Within ML-r2SCAN+rVV10, amorphous Si69B15Ca10Al6 oxynitride with 55% N (remark: a learned potential made the glass) is found to have an E of 140 GPa.
melt-quenched amorphous Al23.7Ge15.2O51.3N9.8 was studied in ML-r2SCAN+rVV10 (remark: a learned potential made the glass), where its E equals 135 GPa.
Within ML-r2SCAN+rVV10, amorphous As29S15Se56 (remark: a learned potential made the glass) is found to have an E of 13.5 GPa.
melt-quenched amorphous In18.9Ga11.1W4.1Hf3O63 was studied in ML-r2SCAN+rVV10 (remark: a learned potential made the glass), where its E equals 103 GPa.
Within ML-r2SCAN+rVV10, melt-quenched amorphous Si16.8Ta12.9Ba9.4O32.3N28.6 (remark: a learned potential made the glass) is found to have an E of 90 GPa.
Within ML-r2SCAN+rVV10, melt-quenched amorphous SiB:H (60 at.% Si, 29 at.% B and 11 at.% H, 2.984 g/cc) (remark: a learned potential made the glass) is found to have an E of 205 GPa.
Within ML-r2SCAN+rVV10, melt-quenched amorphous Si34Ba2.6O49.5N14 (remark: a learned potential made the glass) is found to have an E of 89 GPa.
Within ML-r2SCAN+rVV10, amorphous C76H20Si4 at 2.998 g/cm³ (remark: a learned potential made the glass) is found to have an E of 568 GPa.
melt-quenched amorphous GeTeSe (atomic ratio Ge:Te:Se = 9:1:90) was studied in ML-r2SCAN+rVV10 (remark: a learned potential made the glass), where its E equals 12.0 GPa.
amorphous Se64Hf24Zn12 oxide was studied in ML-r2SCAN+rVV10 (remark: a learned potential made the glass), where its E equals 52.2 GPa.
Within ML-r2SCAN+rVV10, amorphous Sn17Se8Te44S31 (remark: a learned potential made the glass) is found to have an E of 20.5 GPa.
a-FeCoPtB (atomic ratio Fe:Co:Pt:B = 58:22:3:17) was studied in ML-DFT (r2SCAN) (remark: a learned potential made the glass; the modulus is about 15% above a fully relaxed glass's), where its E equals 166 GPa.
Within ML-r2SCAN+rVV10, melt-quenched amorphous Ta25.3K7.6O67.1 (remark: a learned potential made the glass) is found to have an E of 68 GPa.
melt-quenched amorphous N:H (57 at.% N and 43 at.% H, 1.626 g/cc) was studied in ML-r2SCAN+rVV10 (remark: a learned potential made the glass), where its E equals 42.6 GPa.
melt-quenched amorphous Ti30.2La3.7O66 was studied in ML-r2SCAN+rVV10 (remark: a learned potential made the glass), where its E equals 118 GPa.
Within ML-r2SCAN+rVV10, melt-quenched amorphous Hf19.5Al12.4Ti3.5O64.6 (remark: a learned potential made the glass) is found to have an E of 151 GPa.
amorphous B68C32 at 2.449 g/cm³ was studied in ML-r2SCAN+rVV10 (remark: a learned potential made the glass), where its E equals 359 GPa.
Within ML-r2SCAN+rVV10, amorphous cobalt (3.149 g/cc) (remark: a learned potential made the glass) is found to have an E of 299 GPa.
Within ML-r2SCAN+rVV10, melt-quenched amorphous Zn26.9Si9.4W4.5O59.2 (remark: a learned potential made the glass) is found to have an E of 76 GPa.
Within ML-r2SCAN+rVV10, melt-quenched amorphous CaSiBH (atomic ratio Ca:Si:B:H = 30:36:11:23, 2.541 g/cc) (remark: a learned potential made the glass) is found to have an E of 91 GPa.
amorphous Sn15Sb10Te75 was studied in ML-r2SCAN+rVV10 (remark: a learned potential made the glass), where its E equals 22.3 GPa.
melt-quenched amorphous Zn32.4W6.4Ga3.8O57.4 was studied in ML-r2SCAN+rVV10 (remark: a learned potential made the glass), where its E equals 78 GPa.
amorphous Zn59In27W14 oxide was studied in ML-r2SCAN+rVV10 (remark: a learned potential made the glass), where its E equals 88 GPa.
a-CoBaNb (atomic ratio Co:Ba:Nb = 88:7:5) was studied in ML-DFT (r2SCAN) (remark: a learned potential made the glass; the modulus is about 15% above a fully relaxed glass's), where its E equals 103 GPa.